Estimated by a model fitted to DFT

We ran ML-estimated r²SCAN+rVV10 on PbBrF (001) on top of InSb (100) and found that its W_sep is 0.22 J/m^2.
We ran ML-estimated r²SCAN+rVV10 on Ni (100) on top of MnIr (110) and found that its W_sep is 4.43 J/m^2.
When BaTi2O5 (10-1) on top of NaCl (110) is calculated with ML-estimated r²SCAN+rVV10, the W_sep is 0.85 J/m^2.
We ran ML-estimated r²SCAN+rVV10 on the B-terminated ScB2 (11−21)/Zr (0001) interface (remark: this method has passed no lab check, and failed one on pairs that react) and found that its W_sep is 4.96 J/m^2.
We ran ML-estimated r²SCAN+rVV10 on YP (100) on top of Ca2Ge (001) (remark: this method failed a lab check: work of separation) and found that its W_sep is 0.95 J/m^2.
We ran ML-estimated r²SCAN+rVV10 on Pnma LaYO3(001) on Cmme Pb2OClF(001) and found that its W_sep is 0.95 J/m^2.
We ran ML-estimated r²SCAN+rVV10 on TaGe2 (10-10) on top of MgWO4 (010) (remark: this method failed a lab check: work of separation) and found that its W_sep is 1.18 J/m^2.
When BaSiO3 (001) on top of InGaN2 (010) [wurtzite (10-10)] is calculated with ML-estimated r²SCAN+rVV10, the W_sep is 1.5 J/m^2.
When Sn (110) on top of Cd (10-11) is calculated with ML-estimated r²SCAN+rVV10, the W_sep is 1.19 J/m^2.
We ran ML-estimated r²SCAN+rVV10 on P4/mbm V3B2(201) on R3m BaTiO3(11-20) (remark: this method failed a lab check: work of separation) and found that its W_sep is 2.18 J/m^2.
We ran ML-estimated r²SCAN+rVV10 on TaRu (101) on top of Ni3P (110) and found that its W_sep is 3.86 J/m^2.
We ran ML-estimated r²SCAN+rVV10 on the WSi2 (110)/Sr (111) interface (remark: this method has passed no lab check, and failed one on pairs that react) and found that its W_sep is 1.82 J/m^2.
When YF3 (010) on top of CuAlS2 (110) is calculated with ML-estimated r²SCAN+rVV10, the W_sep is 0.44 J/m^2.
We ran ML-estimated r²SCAN+rVV10 on Pd2Si (0001) on top of Ca2Pt3O8 (0001) (remark: this method failed a lab check: work of separation) and found that its W_sep is 1.61 J/m^2.
When TaP (001) on top of ScAs (100) is calculated with ML-estimated r²SCAN+rVV10, the W_sep is 2.71 J/m^2.
We ran ML-estimated r²SCAN+rVV10 on Fm-3m Co(111) on Fm-3m K2PdCl6(111) (remark: this method failed a lab check: work of separation) and found that its W_sep is 1.49 J/m^2.